| compound | functional | remark | result |
|---|---|---|---|
| NaSbO$_{3}$/KTa$_{0.5}$Sb$_{0.5}$O$_{3}$ heterojunction on KTaO$_{3}$(001) | an ML model of a dielectric-dependent hybrid + SOC | this method failed a lab check | E$_{c}$(KTa$_{0.5}$Sb$_{0.5}$O$_{3}$) - E$_{c}$(NaSbO$_{3}$) 2.3 eV |
| β-Al$_{0.5}$In$_{0.5}$GaO$_{3}$/β-AlGaO$_{3}$ heterojunction on β-AlGaO$_{3}$($\bar{2}$01) | an ML model of a dielectric-dependent hybrid + SOC | this method failed a lab check | E$_{c}$(β-AlGaO$_{3}$) - E$_{c}$(β-Al$_{0.5}$In$_{0.5}$GaO$_{3}$) 0.9 eV |